ML-r²SCAN, quasi-harmonic to first order gives Hf2MnNb9N6 in P6_3/mmc an average linear CTE at 300 K (r2SCAN) of 6.1 ppm/K. ML-r2SCAN meta-GGA predicts that Ba2MgO3 in C2/c has an average linear thermal expansivity at T = 300 K of 13.2 ppm/K. ML-r²SCAN, quasi-harmonic to first order gives CuBiTe2 in I-42d an average linear CTE at 300 K (r2SCAN) of 10.5 ppm/K. ML-r²SCAN, quasi-harmonic to first order gives CsRb2Sc3Pb3 in P-1 an average linear CTE at 300 K (r2SCAN) of 21.5 ppm/K.